Neural-network predictions for possibly hypothetical materials (not calculations):

MgCdSn3Se4S4 [R-3m]; ML-r²SCAN+rVV10 and r²SCAN; highest polar longitudinal frequency: 332 cm-1
orthorhombic Ba2MgBiSb [Cmc21]; ML-r²SCAN and r²SCAN+rVV10; highest polar longitudinal frequency: 235 cm-1
monoclinic LaIn3O6 [C2/c]; ML-r²SCAN; highest polar longitudinal frequency: 633 cm-1
tetragonal AgZn2GaTe4 [I-42m]; ML-r²SCAN+rVV10 and r²SCAN; highest polar longitudinal frequency: 219 cm-1
rhombohedral Sr3Sn3Sb4Se4S8 [R-3m]; ML-r²SCAN+rVV10 and r²SCAN; highest polar longitudinal frequency: 313 cm-1
monoclinic Ra2Ta6O15(SeO3)2 [C2/m]; ML-r²SCAN; highest polar longitudinal frequency: 1003 cm-1
rhombohedral CaGeTe2 [R-3m]; ML-r²SCAN; highest polar longitudinal frequency: 212 cm-1
orthorhombic K2SnAs2 [Ibam]; ML-r²SCAN and r²SCAN+rVV10; highest polar longitudinal frequency: 239 cm-1
orthorhombic BaTeSe3 [Pnma]; ML-r²SCAN+rVV10 and r²SCAN; highest polar longitudinal frequency: 239 cm-1
monoclinic Zn2RhF8 [C2/m]; ML-r²SCAN; highest polar longitudinal frequency: 671 cm-1
AgBiOS [P4/nmm]; ML-r²SCAN; highest polar longitudinal frequency: 490 cm-1
GaSeS3 [P-31m]; ML-r²SCAN+rVV10 and r²SCAN; highest polar longitudinal frequency: 394 cm-1